# Learned estimates of DFT results for materials that may not exist (not calculations)

ML-G0W0 with spin-orbit coupling run on Hg2CdMgSeS3 (#8) finished: predicted band gap = 1.6 eV
ML-HSEsol run on ZnAl3As3Se (#31) finished: predicted band gap = 2.4 eV
ML-HSE run on Li3La3ThBi3N4 (#71) finished: predicted band gap = 0.0 eV
ML-HSE run on Y6CoS5 (#12) finished: predicted band gap = 0.0 eV
ML-HSE run on Ag2Zn3SiS6 (#157) finished: predicted band gap = 2.1 eV
ML-HSE run on Rb2OsCl6 (#148) finished: predicted band gap = 1.5 eV
ML-GW (G₀W₀@r²SCAN) run on sodium bismuth tetrafluoride (#88) finished: predicted band gap = 7.8 eV
ML-HSE run on Ba4PdBi2As2 (#197) finished: predicted band gap = 0.4 eV
ML-DD-r²SCANH with spin-orbit coupling run on CdGa2SnP4 (#111) finished: predicted band gap = 1.5 eV
ML-HSE run on CsBiGeSe4 (Pccn) finished: predicted band gap = 2.1 eV
ML-HSE run on AgLi2PdCl8 (#10) finished: predicted band gap = 1.0 eV
ML-HSE run on Dy12HfMoO24 (#148) (remark: 4f levels left out) finished: predicted band gap = 1.7 eV
ML-HSE run on Zn3Be12GeSe16 (#217) finished: predicted band gap = 1.7 eV
ML-GW (G₀W₀@r²SCAN) run on BSbO4 (#109) finished: predicted band gap = 4.1 eV
ML-HSE run on Rb2As2Te3S (#1) finished: predicted band gap = 1.5 eV
ML-HSE run on Sn3RuS4 (P63mc) finished: predicted band gap = 1.5 eV